ML-r2SCAN+rVV10 gives CsNa5(C2O4)3 (space group P-1) a K0 of 37.4 GPa.
ML-DFT (r2SCAN) gives BeF2 (space group I-42d) a hole effective mass of 7.2 m0.
ML-hybrid DFT (HSE06) predicts that amorphous Ge29Si18Te48Se5 (remark: a learned potential made the glass) has a predicted bandgap without tail states of 1.48 eV.
ML-r2SCAN with HSE06 band edges gives a C-on-P substitution in PRhSb (space group P2_1/c) (in the growth that favours it most) (remark: further charges may be stable) a formation energy with the Fermi level at midgap of 3.20 eV.
ML-hybrid DFT (HSE06) predicts that a Sr-on-Na substitution in AsNa2PSn2 (space group Cc) (remark: further charges may be stable) has a (+1/0) CTL above the VBM of 1.12 eV.
ML-DFT (r2SCAN) predicts that O5S2Tb2Ti2 (space group I4/mmm) has a hole effective mass of 0.77 m0.
ML-r2SCAN+rVV10 with HSE06 band edges predicts that a Te vacancy defect in SeTe3Zn4 (space group R3m) (in the growth that favours it most) (remark: further charges may be stable) has a formation energy with the Fermi level at midgap of 2.15 eV.
ML-r2SCAN with HSE06 band edges predicts that Li on Zn's site in Zn2W3O8 (space group P213) (remark: further charges may be stable) has a (+1/0) CTL above the VBM of 0.54 eV.
ML-r2SCAN+rVV10 predicts that C13H13NO3S (space group P-1) has an electron effective mass m* of 7.2 m0.
ML-DFT (r2SCAN) predicts that crystalline Nb3Ti on amorphous HfO2 (remark: a learned potential made the glass; this method failed a lab check) has a Φm,eff of 3.73 eV.
ML-RPBE predicts that the (331) facet of AlO8Sc6 (space group Fm-3m) has an adsorption energy of atomic oxygen at the GGA-RPBE level of -2.74 eV.
ML-DFT (r2SCAN) gives CuF11NaTi2 (space group P-1) a hole effective mass of 35 m0.
ML-r2SCAN+rVV10 gives hexagonal BN (0001) on trigonal Si3N4 (10-10) (remark: this method failed a lab check) an interfacial work of separation of 0.65 J/m^2.
ML-DFT (r2SCAN) predicts that the (100) surface of Cs2Zn3Te2S2 (space group Ima2) has a valence band maximum below the vacuum level of 4.43 eV.
ML-r2SCAN+rVV10 gives EuPt2Se12W2Y2 (space group P4_2/mcm) a K0 of 41.7 GPa.
ML-DFT (r2SCAN) predicts that As5Ga4In (space group Imm2) has a K0 of 69 GPa.
an ML model of the study of adsorption in HSE06 (starting from r2SCAN's structures) gives the (110) facet of Hg3O12SrTi4 (space group P2_13) an adsorption energy E_ads of CO calculated with the HSE06 hybrid functional of -0.61 eV.
ML-r2SCAN+rVV10 with HSE06 band edges gives a S vacancy defect in AgMoS4Tl (space group I-4) (remark: further charges may be stable) an acceptor ionization energy (0/-1) of 1.68 eV.
ML-DFT (r2SCAN) gives F7SbTl2 (space group P-1) a hole effective mass of 3.8 m0.
ML-DFT (r2SCAN) gives a dilute Ga solute in Bi (space group Fm-3m) a dissolution energy from the elemental solute of 0.43 eV.
ML-r2SCAN+rVV10 predicts that Zr (0001) bonded to PtCoO2 (01−12) (remark: this method failed a lab check) has an interfacial work of separation of 4.80 J/m^2.
ML-r2SCAN with HSE06 band edges predicts that Co on AlGaN2(10-10) (remark: this method failed a lab check) has a Schottky barrier to the conduction band of 2.08 eV.
ML-DFT (r2SCAN) gives amorphous Zr74Ni24Pt2 (remark: a learned potential made the glass; the modulus is about 15% above a fully relaxed glass's) a Young's modulus of 71 GPa.
ML-DFT (r2SCAN) predicts that Au3Zn2Al3 (space group P-1) has a plasma frequency of 6.08 eV.